These calculated values have been blurred a little, so none is exact.

In the approximate r2SCAN+rVV10 with HSE06 band edges description of a rhombohedral RbDyS$_{2}$(10$\bar{1}$1)/orthorhombic In$_{4}$Se$_{3}$(100) junction (remark: 4f levels left out), the conduction band lineup (film measured from the substrate) is 1.05 eV.
The approximate dielectric-dependent hybrid + spin-orbit coupling functional places the valence band lineup (first layer measured from the second layer) for the junction between PbTi$_{0.25}$Hf$_{0.75}$O$_{3}$ and Pb$_{0.5}$Sr$_{0.5}$SnO$_{3}$, strained to PbHf$_{0.75}$Ti$_{0.25}$O$_{3}$ (001) at 0.55 eV.
Q: What is the approximate r2SCAN+rVV10 with HSE06 band edges conduction band lineup (film measured from the substrate) for an α-SrBr$_{2}$(110)/tetragonal BaSe$_{3}$(101) junction? A: 2.15 eV.
Here the valence band lineup (film measured from the substrate) for a cubic PbSe(111)/orthorhombic Ag$_{3}$AsS$_{4}$(010) junction is given by approximate r2SCAN+rVV10 with HSE06 band edges as 1.43 eV.
Modelling Cd in place of Ga or In at the interface of In0.5Ga0.5P on GaAs(001) (1.56×10¹⁴ per cm²) with approximate r2SCAN, one finds that the E(Ga site, bulk GaAs) − E(main interface site) is 0.07 eV.
As for the B-doped a-Ti$_{0.50}$Si$_{0.50}$/Si contact (wide-cell sample 6, dopant on Si site 5 in plane 2, with 4 Si neighbors), the Φ$_{Bn}$ shift with approximate HSE06 + spin-orbit coupling comes out at about 0.23 eV.
For the Be-for-Ga or Be-for-In substitution at the heterointerface of In$_{0.5}$Ga$_{0.5}$P on (001)-oriented GaAs (2D concentration of 1.56×10¹⁴ atoms per cm²), the energy to transfer the dopant from the GaAs interior to the interface expected from approximate HSE06 is about 0.1 eV.
Density functional theory with approximate r2SCAN+rVV10 with HSE06 band edges puts the valence band lineup (film measured from the substrate) for a tetragonal TeO$_{2}$(101)/trigonal CaSb$_{2}$O$_{6}$(11$\bar{2}$0) junction at 1.7 eV.
For a system consisting of In for Si in plane 4 (site 4, with 4 Si as neighbours) at a contact of amorphous Mo0.33Si0.67 on Si, sample 4, the approximate r2SCAN (VASP, relaxed, spin orbit: False) impurity segregation energy from the bulk is about -0.4 eV.
With approximate HSE06, the E$_{b}$ (positive means attraction) for La$_{\mathrm{Hf}}$ (q = -1) + N$_{\mathrm{O}}$ (q = +1) ⇌ (La$_{\mathrm{Hf}}$-N$_{\mathrm{O}}$) (q = 0) for the lanthanum-nitrogen pair (La$_{\mathrm{Hf}}$–N$_{\mathrm{O}}$) in ordered Hf$_{0.5}$Zr$_{0.5}$O$_{2}$ (#7, ordered arrangement of the alloy atoms) is 0.28 eV.
The conduction band lineup (top layer measured from the bottom layer) obtained with approximate r2SCAN+rVV10 with HSE06 band edges for a HfNI/PtSe$_{2}$ van der Waals heterostructure is about 0.0 eV.
Using approximate r2SCAN+rVV10 with HSE06 band edges, we find that the valence band lineup (film measured from the substrate) for Pa-3 MgTe2(100) on R-3m BaNiF6(10-10) is 3.20 eV.
Note that the approximate HSE06 E$_{b}$ (positive means attraction) for neutral pair from neutral constituents for the silicon-silicon pair (Si$_{\mathrm{Ga}}$–Si$_{\mathrm{Ga}}$) in CuAu-type In$_{0.5}$Ga$_{0.5}$As (ordered arrangement of the alloy atoms) (remark: Si_Ga–Si_Ga(+2) can rearrange into a lower defect) is -0.67 eV.
Density functional theory with approximate r2SCAN puts the upper limit of the migration energy within the (2 0 $\bar{1}$) plane for vacancy-assisted diffusion of substitutional boron on gallium sites in β-Ga$_{2}$O$_{3}$ (#12, q = -3) at 2.73 eV.
With approximate HSE06, the (+1/0) thermodynamic transition level above the valence band edge for Sn on Ge's site next to a vacancy of Si in zinc-blende SiGe (F-43m, an ordered alloy) is 0.34 eV.
The approximate HSE06 data give the metastable (-3/-4) thermodynamic transition level below the conduction band edge for the calcium-strontium pair (Ca$_{\mathrm{Hf}}$–Sr$_{\mathrm{Hf}}$) in monoclinic HfO$_{2}$ as 3.7 eV.
